Surrogate-model predictions

Q: What does ML-predicted r2SCAN+rVV10 give for a film of NiSi2(110) (Fm-3m) on PtSn2(110) (Fm-3m)?
A: The interface separation energy is 1.4 J m⁻².

Q: What does ML-predicted r2SCAN+rVV10 give for a film of GaN(110) (F-43m) on Ca3SiO(100) (Pnma)?
A: The interface separation energy is 1.51 J m⁻².

Q: What does ML-predicted r2SCAN+rVV10 give for a film of Au(111) (Fm-3m) on Mo3Ga(100) (Pm-3n)?
A: The interface separation energy is 3.3 J m⁻².

Task: estimate the ML-predicted r2SCAN+rVV10 result for a film of Au(111) (Fm-3m) on GaO2H(100) (Pnma) (remark: this method failed a lab check: work of separation).
Answer: interface separation energy 0.43 J m⁻²

Q: What does ML-predicted r2SCAN+rVV10 give for K(110) on MgGa2O4(001) (spinel structure) (remark: this method failed a lab check: a work of adhesion's change between two substrates)?
A: The work of interfacial separation per unit area is 0.59 J m⁻².

Task: estimate the ML-predicted r2SCAN+rVV10 result for P63mc CdSe(10-10) on Pnma SrCaSi(001).
Answer: interface separation energy 1.23 J m⁻²

Task: estimate the ML-predicted r2SCAN+rVV10 result for I-4 Ti3Ge(110) on Fm-3m ZrC(100).
Answer: interface separation energy 2.69 J m⁻²

Task: estimate the ML-predicted r2SCAN+rVV10 result for a film of CaCd2As2(0001) (P-3m1) on Ga2O3(0001) (R-3c).
Answer: interface separation energy 1.05 J m⁻²

Q: What does ML-predicted r2SCAN+rVV10 give for Pm-3m Ca3SnO(100) on Imm2 SrSi6N8(100)?
A: The interface separation energy is 2.31 J m⁻².

Task: estimate the ML-predicted r2SCAN+rVV10 result for a film of TiAl3(112) (I4/mmm) on Mo2B(101) (I4/mcm).
Answer: interface separation energy 3.9 J m⁻²

Q: What does ML-predicted r2SCAN+rVV10 give for a film of Cu2ZnGeS4(001) (I-42m) on CdO(100) (Fm-3m)?
A: The interface separation energy is 0.77 J m⁻².

Task: estimate the ML-predicted r2SCAN+rVV10 result for a film of Cu3Al(001) (Pmmn) on K2Te(111) (Fm-3m) (remark: this method failed a lab check: work of separation).
Answer: interface separation energy 0.48 J m⁻²

Task: estimate the ML-predicted r2SCAN+rVV10 result for a film of LaSe(100) (Fm-3m) on Cr3C(010) (Pnma).
Answer: interface separation energy 2.72 J m⁻²

Q: What does ML-predicted r2SCAN+rVV10 give for a film of Fe2B(001) (I4/mcm) on Ni(100) (Fm-3m)?
A: The interface separation energy is 5.48 J m⁻².

Q: What does ML-predicted r2SCAN+rVV10 give for a film of Ti3AlC(100) (Pm-3m) on PrMg2(110) (Fd-3m)?
A: The interface separation energy is 2.33 J m⁻².

Task: estimate the ML-predicted r2SCAN+rVV10 result for Fd-3m Fe3O4(100) on Pn-3m Cu2O(110) (remark: this method failed a lab check: work of separation).
Answer: interface separation energy 1.46 J m⁻²

Q: What does ML-predicted r2SCAN+rVV10 give for Fd-3m ZnAl2O4(110) on Pnma SrZrO3(001)?
A: The interface separation energy is 2.84 J m⁻².

Task: estimate the ML-predicted r2SCAN+rVV10 result for a film of AgSbF6(110) (Ia-3) on Bi2Se3O10(110) (C2/c).
Answer: interface separation energy 0.4 J m⁻²

Q: What does ML-predicted r2SCAN+rVV10 give for a film of PdGe(101) (Pnma) on KInTe2(100) (I4/mcm) (remark: this method failed a lab check: work of separation)?
A: The interface separation energy is 0.86 J m⁻².

Q: What does ML-predicted r2SCAN+rVV10 give for a film of Ir(111) (Fm-3m) on Cu2ZnSiS4(010) (Pmn21) (remark: this method failed a lab check: work of separation)?
A: The interface separation energy is 1.6 J m⁻².

Q: What does ML-predicted r2SCAN+rVV10 give for a film of V3B2(100) (P4/mbm) on NbB2(10-11) (P6/mmm)?
A: The interface separation energy is 4.31 J m⁻².

Task: estimate the ML-predicted r2SCAN+rVV10 result for a film of Sr2B2O5(001) (P21/c) on YCrO3(100) (Pnma).
Answer: interface separation energy 1.49 J m⁻²

Q: What does ML-predicted r2SCAN+rVV10 give for P213 CoSi(100) on Pm-3m SrTiO3(100) (remark: this method failed a lab check: work of separation)?
A: The interface separation energy is 1.5 J m⁻².

Task: estimate the ML-predicted r2SCAN+rVV10 result for a film of SiO2(001) (P41212) on Sb2Te2Se(0001) (R-3m).
Answer: interface separation energy 0.63 J m⁻²

Q: What does ML-predicted r2SCAN+rVV10 give for a film of ScSe(100) (Fm-3m) on ZrIr3(100) (Pm-3m)?
A: The interface separation energy is 3.34 J m⁻².

Q: What does ML-predicted r2SCAN+rVV10 give for a film of ScAl3(111) (Pm-3m) on PrOI(001) (P4/nmm) (remark: this method failed a lab check: work of separation)?
A: The interface separation energy is 0.27 J m⁻².

Task: estimate the ML-predicted r2SCAN+rVV10 result for a film of RuAl2(101) (Fddd) on InTaO4(010) (P2/c).
Answer: interface separation energy 1.9 J m⁻²

Q: What does ML-predicted r2SCAN+rVV10 give for a film of Hf2S(0001) (P63/mmc) on MnIr(112) (P4/mmm)?
A: The interface separation energy is 4.34 J m⁻².

Q: What does ML-predicted r2SCAN+rVV10 give for a film of NiGe(101) (Pnma) on PtS(112) (P42/mmc) (remark: this method failed a lab check: work of separation)?
A: The interface separation energy is 2.23 J m⁻².

Task: estimate the ML-predicted r2SCAN+rVV10 result for Pt(001) on FeB-structured TiB(210) (remark: this method has passed no lab check, and failed one on pairs that react).
Answer: work of interfacial separation per unit area 5.36 J m⁻²

Task: estimate the ML-predicted r2SCAN+rVV10 result for a film of TaP(103) (I41md) on PrH2(110) (Fm-3m).
Answer: interface separation energy 1.73 J m⁻²

Q: What does ML-predicted r2SCAN+rVV10 give for a film of Nb2Se3(10-1) (P21/m) on Pt3Si(10-1) (C2/m)?
A: The interface separation energy is 0.99 J m⁻².